Estimates, from a fitted model

# ML-estimated rigidity modulus [GPa]; ML-estimated formation enthalpy per atom [eV/atom]; ML-estimated room-temperature thermal conductivity [W/(cm K)]
Na2S6MoSe 10.6, -0.70, 0.013
AlHf4C3 136, -0.96, 0.27
Ca0.99Sr0.01SO4 (Pnma) 27.7, -2.48, 0.040
Ba0.92Si4Sn3.97Sb8.03 (Im-3) 22.4, -0.14, 0.049
RbP7 12.0, -0.21, 0.028
MgAs2 19.6, -0.41, 0.040
SrAg2GeO4 22.9, -1.64, 0.015
SbP2 (Fd-3m) 30.8, -0.04, 0.071